Estimates, from a fitted model

ML-estimated cell parameter a [Å]:
Pt2GeSe [P63/mmc] = 4.397
SrAl3Co [I4mm] = 6.254
Zn2CdAs2 [P-3m1] = 4.098
MnAsPd5 [P4/mmm] = 3.917
Tb2O2TiN2 [P-3m1] = 3.589
Cr0.7W0.3 [Im-3m] = 3.354
europium oxyfluoride [P4/nmm] = 4.222
V23Gd6 [Fm-3m] = 7.27